Properties predicted by machine learning for known or invented materials (not simulated directly):

Mg2OsH4 (Cmcm)
functional: ML-r2SCAN meta-GGA
valence-band hole effective mass: 0.91 mₑ

Sr3V2O3S4 (P63)
functional: ML-r2SCAN meta-GGA
valence-band hole effective mass: 3.3 mₑ

RbSr2MnNb2Se2O15 (P-42m)
functional: ML-r2SCAN meta-GGA
valence-band hole effective mass: 4.4 mₑ

Ba2Te2S5 (P-1)
functional: ML-r2SCAN+rVV10
valence-band hole effective mass: 0.98 mₑ

Rb10AgAu4I12Cl3 (R-3m)
functional: ML-r2SCAN+rVV10
valence-band hole effective mass: 5.4 mₑ

Ca2Al2Zr2O9 (Pbcn)
functional: ML-r2SCAN meta-GGA
valence-band hole effective mass: 5.2 mₑ

RhGaH6 (C2)
functional: ML-r2SCAN+rVV10
valence-band hole effective mass: 0.74 mₑ

K2Co2PdO6 (C2/m)
functional: ML-r2SCAN+U
valence-band hole effective mass: 5.9 mₑ

B5O3N3 (Cc)
functional: ML-r2SCAN meta-GGA
valence-band hole effective mass: 1.66 mₑ

Y5Ga9W2N18 (P-1)
functional: ML-r2SCAN meta-GGA
valence-band hole effective mass: 2.63 mₑ

Y3Al2Ag6SbS12 (P1)
functional: ML-r2SCAN+rVV10
valence-band hole effective mass: 1.12 mₑ

SrGe4O9 (P321)
functional: ML-r2SCAN, without spin-orbit coupling, averaged at 300 K, over all directions
average hole effective mass: 7.8 mₑ

Ag2VO2(AsO4) (P4/n)
functional: ML-r2SCAN meta-GGA
valence-band hole effective mass: 5.3 mₑ

Cr2Ge5Sb3Se12S8 (P-1)
functional: ML-r2SCAN+rVV10
valence-band hole effective mass: 3.8 mₑ

ZnGa2Se4 (P-42m)
functional: ML-r2SCAN+rVV10
valence-band hole effective mass: 0.68 mₑ

CaZnMoO4 (Imma)
functional: ML-r2SCAN+U
valence-band hole effective mass: 3.4 mₑ

YBiCu2O2S2 (P-1)
functional: ML-r2SCAN meta-GGA
valence-band hole effective mass: 1.91 mₑ

KAgHgS2 (P2/c)
functional: ML-r2SCAN+rVV10
valence-band hole effective mass: 1.03 mₑ

Ni2Fe(HV2O7)(V2O7) (P1)
functional: ML-r2SCAN+U
valence-band hole effective mass: 11.2 mₑ

PbYbO2At (I4mm)
functional: ML-r2SCAN meta-GGA
valence-band hole effective mass: 1.23 mₑ

MgSeO3·6H2O (R3)
functional: ML-r2SCAN+rVV10
valence-band hole effective mass: 10.5 mₑ

Mg2SbI (P-1)
functional: ML-r2SCAN+rVV10
valence-band hole effective mass: 0.95 mₑ

Ge6H12N2O2S (P-1)
functional: ML-r2SCAN+rVV10
valence-band hole effective mass: 4.1 mₑ

Na2PbS3 (C2/m)
functional: ML-r2SCAN+rVV10
valence-band hole effective mass: 1.60 mₑ